Estimated by a model fitted to DFT

Calculations on Ga4GeO8 (001) [C2/m] covered by Cr (110) [Im-3m] with ML-estimated r²SCAN+rVV10 (remark: this method failed a lab check: work of separation) yield a separation work of 3.4 J m⁻².